{"formula": "tetragonal KSrSb", "sg": "P4/nmm", "xc": "ML-r2SCAN+rVV10", "hole effective mass [m₀]": 2.9}
{"formula": "rhombohedral Cs3PdIn3O8", "sg": "R-3m", "xc": "ML-r²SCAN", "hole effective mass [m₀]": 2.6}
{"formula": "monoclinic Ba3CeMgS6", "sg": "Cm", "xc": "ML-HSE06 with spin-orbit coupling where it matters, averaged at 300 K, over all directions", "average hole effective mass (HSE06) [m₀]": 2.0}
{"formula": "Sr3Sn2Se7", "sg": "C2/c", "xc": "ML-r2SCAN+rVV10", "hole effective mass [m₀]": 2.2}
{"formula": "rhombohedral Ba2Sc2Te7S2", "sg": "R-3", "xc": "ML-r²SCAN", "hole effective mass [m₀]": 0.6}
{"formula": "orthorhombic Hf2TiGe3N8", "sg": "Cmmm", "xc": "ML-r²SCAN", "hole effective mass [m₀]": 0.8}
{"formula": "monoclinic Mg2HgS3", "sg": "Cc", "xc": "ML-r2SCAN+rVV10", "hole effective mass [m₀]": 1.5}
{"formula": "triclinic K2SnO2", "sg": "P-1", "xc": "ML-r2SCAN+rVV10", "hole effective mass [m₀]": 1.7}
{"formula": "tetragonal KTl2NbSe4", "sg": "I-42m", "xc": "ML-r2SCAN+rVV10", "hole effective mass [m₀]": 0.8}
{"formula": "O5H5CoN2S2", "sg": "P21/c", "xc": "ML-r2SCAN+rVV10", "hole effective mass [m₀]": 9}
{"formula": "Rb3ScGe2Se4O14", "sg": "Fdd2", "xc": "ML-r²SCAN", "hole effective mass [m₀]": 9}
{"formula": "YScZrO5", "sg": "P21/c", "xc": "ML-r²SCAN", "hole effective mass [m₀]": 2.6}
{"formula": "tetragonal ZnCrAsO6", "sg": "P4_2nm", "xc": "ML-r2SCAN+U", "hole effective mass [m₀]": 2.0}
{"formula": "RbTl2GeS3", "sg": "C2/m", "xc": "ML-r2SCAN+rVV10, without spin-orbit coupling, averaged at 300 K, over all directions", "average hole effective mass [m₀]": 1.0}
{"formula": "monoclinic Rb5KCl6", "sg": "C2/m", "xc": "ML-r2SCAN+rVV10", "hole effective mass [m₀]": 5}
{"formula": "tetragonal Mg6NiBaO8", "sg": "P4/mmm", "xc": "ML-r2SCAN+U", "hole effective mass [m₀]": 1.4}
{"formula": "CsSmHfF6", "sg": "P312", "xc": "ML-r²SCAN", "hole effective mass [m₀]": 9}
{"formula": "orthorhombic Ba4Mg2Al2WN8", "sg": "Pnma", "xc": "ML-r²SCAN", "hole effective mass [m₀]": 2.5}
{"formula": "orthorhombic ScTeCl", "sg": "Pmmn", "xc": "ML-r2SCAN+rVV10", "hole effective mass [m₀]": 0.4}
{"formula": "monoclinic Rb6Ga2SnSe7S6", "sg": "P2_1/c", "xc": "ML-r2SCAN+rVV10", "hole effective mass [m₀]": 7}
{"formula": "Ag2BeSnTe4", "sg": "I-4", "case": "carriers: holes", "xc": "ML-HSE06 with spin-orbit coupling where it matters, averaged at 300 K", "average hole effective mass (HSE06) [m₀]": 0.4}
{"formula": "monoclinic BaMg2AlSb3", "sg": "C2/m", "xc": "ML-r2SCAN+rVV10", "hole effective mass [m₀]": 0.5}
{"formula": "monoclinic CaSbF6", "sg": "C2/m", "xc": "ML-r²SCAN", "hole effective mass [m₀]": 9}
{"formula": "monoclinic HgZn2Te3", "sg": "Cc", "xc": "ML-r2SCAN+rVV10", "hole effective mass [m₀]": 0.5}